Estimates, from a fitted model

Each compound, then its ML-estimated band gap [eV]
In2S5Sr4Te2, 2.33
zinc cobalt oxide (Zn0.87Co0.13O), 3.24
K3NdB6O12, 5.04
Mg0.996Bi0.004O (P63mc), 7.23
EuMg3B2P3O15, 4.03
As4Ba8H2O, 0.99
As2Cs3O8Y, 5.36
Cl7Hg3P3S4, 3.11
Sn2SbS2I2.7Cl0.3 (Cmcm, orthorhombic), 1.67
Sb2Se4Zn, 1.13
titanium(III) oxyfluoride, 1.49
Sb0.08GaP0.92, 2.01
europium magnesium beryllium arsenide (EuMg0.4Be1.6As2), 0.98
Mg0.3Mn0.7GeN2, 2.70
zinc cobalt oxide (Zn2CoO4), 1.42
Gd2Se2Te, 1.62
CdRb2S4Si, 3.45
CdK2SSe3Sn, 2.42
Br2CEu2O2, 2.50
Sr2ZnSe3 (Pnma), 2.78
InAgTe0.5SeS0.5, 1.28
Ag2CdS4Si, 2.72
Al0.68B0.32N, 5.95
BaBi0.97Sb0.03Te3, 0.33
Sb3Se2NO11, 3.72
CsGeLaTe4, 1.37
AlBa2O5Sb (Cmc2_1, orthorhombic), 3.71
KLa(MoO4)2, 4.01
Br3CuK, 1.83
Sb2Se6SnTl2, 0.90
cobalt copper oxide (Co0.05Cu1.95O), 2.32
Rb0.02Ag1.98SrSiS4 (I-42m, tetragonal), 2.14